Crystal & Method & Remark & Interfacial work of separation [J m⁻²] \\
\hline
rhombohedral BaSnF6 (01-12) covered by tetragonal RbAlF4 (100) & ML-r2SCAN+rVV10 & this method failed a lab check & 0.65 \\
TiO2 (101) [P42/mnm] covered by chalcopyrite CaGeN2 (101) & ML-r2SCAN+rVV10 & this method failed a lab check & 1.72 \\
cubic NaCl (100) covered by monoclinic Pt5Se4 (001) & ML-r2SCAN+rVV10 & this method failed a lab check & 0.30 \\
cubic PrB6 (111) covered by hexagonal Sr (10-10) & ML-r2SCAN+rVV10 & this method failed a lab check & 1.33 \\
chalcopyrite AgAlTe2 (103) covered by cubic Laves phase YPt2 (100), lattice match 2 & ML-r2SCAN+rVV10 & this method failed a lab check & 2.02 \\
tetragonal BiOCl (001) covered by fcc Cu (100), lattice match 2 & ML-r2SCAN+rVV10 & this method failed a lab check & 0.49 \\
bcc Cr (110) covered by rhombohedral RbNdS2 (10-14) & ML-r2SCAN+rVV10 & this method failed a lab check & 1.50 \\
cubic CsF (110) covered by delafossite PtCoO2 (01-12) & ML-r2SCAN+rVV10 & this method failed a lab check & 0.63 \\